Surrogate-model predictions

[ML-predicted r2SCAN+rVV10] Cmcm ScGe(111) on P42/mnm IrO2(110): ideal work of separation = 3.4 J/m²
[ML-predicted r2SCAN+rVV10] Nb(110)/Al-terminated γ-LiAlO2-type LiAlO2(101) stack (remark: this method failed a lab check: a work of adhesion's change between two substrates): ideal work of separation = 2.1 J/m²
[ML-predicted r2SCAN+rVV10] film of rhombohedral Bi2Te2Se(0001) on rock-salt MgO(100): ideal work of separation = 0.3 J/m²
[ML-predicted r2SCAN+rVV10] film of cubic MgSe(100) on rhombohedral Ba2NF(10-14): ideal work of separation = 1 J/m²
[ML-predicted r2SCAN+rVV10] film of trigonal NiTe2(0001) on CsCl-type SmRh(110): ideal work of separation = 1.9 J/m²
[ML-predicted r2SCAN+rVV10] Fdd2 Au2O3(010) on Fm-3m PbSe(110): ideal work of separation = 1.4 J/m²
[ML-predicted r2SCAN+rVV10] P-31c Ti6O(0001) on Fd-3m HfW2(111): ideal work of separation = 6.2 J/m²
[ML-predicted r2SCAN+rVV10] film of cubic LaSe(100) on B2 TbMg(110): ideal work of separation = 1 J/m²